Machine-learning estimates, not calculations

According to ML-HSE06, the Li_Al-S_O pair in α-Al2O3 (remark: shallow levels aren't counted) has a +4/+3 ionization level above the VBM of 1.18 eV.